Learned estimates of DFT results for possibly hypothetical materials (not calculations).

At the ML-r2SCAN+rVV10 level, bilayer CdInGaSe4 (remark: this method failed a lab check) shows a reversible work of separation per unit interface area of 0.272 J/m^2.
According to an ML model of a dielectric-dependent hybrid + SOC, BaTiO3/NaNb0.5Sb0.5O3 on La0.5Y0.5Ga0.25Sc0.75O3(001) (remark: this method failed a lab check) has a conduction band step from BaTiO3 to NaNb0.5Sb0.5O3 of 0.53 eV.
At the ML-r2SCAN+rVV10 level, Ge28Sb19Se53 glass (remark: a learned potential made the glass) shows a mass density ρm of 4.92 g/cm^3.
According to ML-r2SCAN+rVV10, averaged at 300 K, C3H7N3O4S [P2_1/c, no. 14] has a ⟨mh*⟩ of 10.5 m0.
At the ML-r²SCAN level, the ordered In0.5Al0.5Se(100) surface [Cm, no. 8] shows an ionization potential (IP) of 5.19 eV.
According to an ML model of a dielectric-dependent hybrid + SOC, the junction between PbGe0.25Hf0.75O3 and Ba0.5Pb0.5Hf0.75Sn0.25O3, coherently strained to (001)-oriented PrScO3 (remark: this method failed a lab check) has a valence band step from Ba0.5Pb0.5Hf0.75Sn0.25O3 to PbHf0.75Ge0.25O3 of 0.45 eV.
According to ML-r2SCAN+rVV10 with HSE06 band edges, monolayer PdS2 on Cu(111) (remark: this method failed a lab check) has an n-type barrier height of 0.58 eV.
At the ML-r²SCAN level, a Vac_{Mg}⁰ center in MgZn4Al2 [I4/mmm, no. 139] (Mg-rich growth conditions) shows a defect formation enthalpy ΔHf of 0.56 eV.
According to ML-r2SCAN+rVV10 with HSE06 band edges, the tetragonal TaAs (101)/rhombohedral AlF3 (0001) interface, lattice match 4 (remark: this method failed a lab check) has an n-type barrier height of 3.31 eV.
According to ML-r2SCAN+rVV10, Al (111)/Y-terminated YB2 (11−21) (remark: this method failed a lab check) has an interfacial cleavage energy of 2.00 J/m^2.
According to ML-r2SCAN+rVV10 with HSE06 band edges, Ir on Nb's site in K3NbSe4 [Pnma] (remark: further charges may be stable) has an acceptor ionization energy (-/0) of 1.54 eV.
According to ML-r2SCAN with HSE06 band edges, Y on AlGaN2(000-1) (remark: this method failed a lab check) has an n-type barrier height of 1.64 eV.
At the ML-HSE06 + SOC level, the junction between Zn0.75Mg0.25S0.3125Te0.6875 and InP, coherently strained to (001)-oriented InP (remark: this method failed a lab check) shows a conduction band step from Zn0.75Mg0.25S0.3125Te0.6875 to InP of -0.69 eV.
According to ML-r²SCAN, 47.2Al2O3-24.1Ta2O5-13.9La2O3-14.8SiO2 glass (mol%) (remark: a learned potential made the glass) has a predicted band gap Eg including band-tail states of 4.03 eV.
At the ML-r²SCAN level, KNaZnAs2O7 [P-1, no. 2] shows a G-modulus of 21.8 GPa.
At the ML-r2SCAN+rVV10 level, Fr2NaLuBr6 [Fm-3m, no. 225] shows an effective hole mass of 1.85 m0.